Every entry in this file is a machine-learned estimate of what the listed functional would return, not a calculated or measured result. Some random noise has been added.

What does ML-predicted HSE06 give for the binding energy (positive if they attract) (between neutral defects) of Bi on N's site next to Bi on N's site in beta-Si3N4 (P63/m)? 0.1 eV.
In the ML-predicted r2SCAN description of the Co interstitial at an interface site in the PdCu3/SiGe(110) stack (remark: an idealized interface), the interface segregation energy (lowest-energy interface site minus semiconductor bulk site) is -1.68 eV.
In the ML-predicted r2SCAN+rVV10 description of the Na(110)/fluorite-type SrF2(111) boundary decorated with P at a dose of 9.7e14 cm^-2 (remark: this method failed a lab check: a work of adhesion's change between two substrates), the interfacial work of separation is 0.4 J/m².
The ML-predicted HSE06 number for the binding energy (positive if they attract) (between neutral defects) of Al on Si's site next to H on Ge's site in zinc-blende SiGe (F-43m, an ordered alloy) is 1.51 eV.
For the binding energy for neutral pair from neutral constituents (positive = bound) of the vacancy–Ni complex (V(O)–Niᵢ) in Cu₂O (#224), ML-predicted HSE06 yields about 1.4 eV.
Within the ML-predicted HSE06 approximation, the binding energy E_b (> 0 is attractive) for neutral pair from neutral constituents for Se on O's site next to interstitial S in HfO2 (Pca21) takes the value about 0.1 eV.
Based on ML-predicted HSE06, the E_b for neutral pair from neutral constituents (positive if bound) for a vacancy of Sn next to H on O's site in rutile SnO2 (P42/mnm) is estimated at 4.09 eV.
If you need the binding energy of the complex for neutral pair from neutral constituents (positive if bound) for a Cd-vacancy complex (VSi–CdSi) in Si, ML-predicted HSE06 gives 2.7 eV.
Using ML-predicted HSE06, we find that the binding energy (positive if they attract) (between neutral defects) for Br on O's site next to interstitial Ag in Cu2O (Pn-3m) is 0.66 eV.
Here the neutral binding energy (referenced to the two isolated neutral defects, positive if pairing is favoured) for W at a site normally held by Mo directly beside an adsorbed Fe atom in monolayer MoS2 is given by ML-predicted HSE06 as 1.65 eV.
Checked the ML-predicted HSE06 binding energy for neutral pair from neutral constituents (energy cost of separating the pair) for the (Br_F–Zr_i) defect complex in CaF2 (Fm-3m) and got about -0.4 eV.
This section concerns one N atom in an interstitial position at the amorphous In0.8Nb0.2O1.7/Si(100) interface (remark: an idealized interface; a learned potential made the glass), whose segregation energy per dopant atom in ML-predicted r2SCAN is -1.96 eV.
The association energy for neutral defects (positive if bound) for interstitial Co next to interstitial Zr in diamond-cubic Ge (Fd-3m), according to ML-predicted HSE06, is about 1.65 eV.
For the E_bind for neutral defects (positive if bound) of the Hf_Ge-B_i complex in zinc-blende Si0.5Ge0.5 (F-43m, alloy in an ordered configuration), ML-predicted HSE06 yields about 3.9 eV.
As for Au at an interstitial site in the interfacial region of Sn (white tin)/Si(100) (remark: an idealized interface), the interface segregation energy with ML-predicted r2SCAN comes out at -2.7 eV.
The ML-predicted r2SCAN data give the segregation energy (final minus initial energy as the dopant leaves the semiconductor interior for the best interface site) for one Al atom in an interstitial position located at the Ge(100)/Lu5Si3 boundary (remark: an idealized interface) as -2.7 eV.
